Predictions of a model fitted to DFT for known or invented materials (not simulated directly)

With ML-r2SCAN+rVV10 with HSE06 band edges, we obtain for L21 Co2FeSi(110) on top of tetragonal Th2N2Te(101) (remark: this method failed a lab check) a Schottky barrier Φn of 1.4 eV.
Calculations on a dilute Ge solute in cubic Ca (space group Fm-3m) with ML-r²SCAN yield a solution energy E_sol (elemental solute reference) of -1.0 eV.
Calculations on tetragonal Co14Pd(1 0 1) (space group P42/mnm) with ML-r²SCAN yield an E_vac − EF of 4.5 eV.
Calculations on the interface between Ce(111) and rutile-structured IrO2(101) with ML-r2SCAN+rVV10 (remark: this method failed a lab check) yield an interface separation energy of 5.3 J/m^2.
Calculations on Pb2RuO4 (space group C2/m) with ML-r2SCAN+U yield a hole effective mass mp* of 1.7 m_0.
Calculations on orthorhombic KNa2GaO3(0 0 1) (space group Pnma) with ML-r²SCAN yield a VBM depth below vacuum of 3.6 eV.
With ML-r2SCAN+U, we obtain for tetragonal Ca2NiF6 (space group P42/mnm) (absolute temperature 300 K) a monoisotopic lattice thermal conductivity of 5 W m-1 K-1.
Calculations on Al2Tl8In8S19 (space group Pm) with ML-HSE06+D3 yield an estimated Eg of 1.7 eV.
With ML-r2SCAN+rVV10, we obtain for monoclinic InRhI6 (space group C2) an electron band mass of 1.5 m_0.
With ML-r²SCAN, we obtain for the (001) surface of SnPt3AuF3 (space group P4/nmm) a specific surface energy of 0.1 J/m^2.
Calculations on LaPd3 on InGaAs2(001) with ML-r²SCAN yield an interfacial energy γ of 0.0 J/m^2.
With ML-HSE06, we obtain for monoclinic Cu2CdGeSe2S2(1 0 0) (space group P21) (from the bulk band edges) a VBM depth below vacuum of 5.6 eV.
With ML-r²SCAN, we obtain for monoclinic C5H4(0 1 0) (space group Cm) a VBM depth below vacuum of 4.9 eV.
Calculations on orthorhombic Ba2Ca2As2O (space group Pca21) with ML-r2SCAN and r2SCAN+rVV10 yield an εs of 18.
Calculations on orthorhombic NdPdCd2 (space group Cmcm) with ML-r²SCAN yield a bulk modulus of 78 GPa.
Calculations on a Pb0.5Ba0.5ZrO3/LaIn0.25Sc0.75O3 heterostructure, coherently strained to (001)-oriented KTaO3 with an ML model of a dielectric-dependent hybrid + SOC (remark: this method failed a lab check) yield a band offset VBM(Ba0.5Pb0.5ZrO3) − VBM(LaSc0.75In0.25O3) of 0.6 eV.